Estimated by a model fitted to DFT

crystal	theory	remark	work of separation [J/m²]
R32 Ni3Se2(10-11) on Pm-3n Mo3Si(100)	ML-estimated r²SCAN+rVV10	-	3.1
cubic ZrIr3(111) grown on tetragonal TiAl(001)	ML-estimated r²SCAN+rVV10	-	5.5
cubic ZrRu(111) grown on hexagonal NbB2(0001)	ML-estimated r²SCAN+rVV10	-	4.8
R-3 Mo3Te4(10-11) on R-3c Ga2O3(01-12)	ML-estimated r²SCAN+rVV10	this method failed a lab check: work of separation	0.7
tetragonal BaNb4O6(001) grown on face-centered cubic Al(100)	ML-estimated r²SCAN+rVV10	-	1.3
cubic TiC(100) grown on cubic ScS(100)	ML-estimated r²SCAN+rVV10	-	1.3
hexagonal NiSb(10-10) grown on orthorhombic Ca2Sn(100)	ML-estimated r²SCAN+rVV10	this method failed a lab check: work of separation	1.5
Pm-3m FeNi3(111) on P63/mmc WS2(0001)	ML-estimated r²SCAN+rVV10	this method failed a lab check: work of separation	1.2